Machine-learning estimates, not calculations

* zinc-blende SiGe (F-43m), Cr on Si's site next to vanadium (V, which isn't a vacancy) on Ge's site, an ordered alloy: ML-predicted HSE pairing energy (energy released on pairing) for Cr_Si⁰ + vanadium_Ge⁺¹ -> (Cr_Si-vanadium_Ge)⁺¹ 0.38 eV
* baddeleyite-type HfO2, Ta_Hf-C_Hf pair: surrogate HSE pairing energy (energy released on pairing) for C_Hf⁺² + Ta_Hf⁺¹ -> (C_Hf-Ta_Hf)⁺³ 0.11 eV
* monoclinic ZrO2, Mn_i-Ta_Zr pair: ML-HSE pairing energy (energy released on pairing) for Ta_Zr⁺¹ + Mn_i⁺² -> (Ta_Zr-Mn_i)⁺³ -0.27 eV
* cubic BN, Sc_B-Fe_B pair: ML-predicted HSE pairing energy (energy released on pairing) for Fe_B⁺¹ + Sc_B⁰ -> (Fe_B-Sc_B)⁺¹ 0.46 eV